Property summary for Ca6 Ho3 Mo1 O20 V3: ML-estimated elastic constant C13, 53 GPa.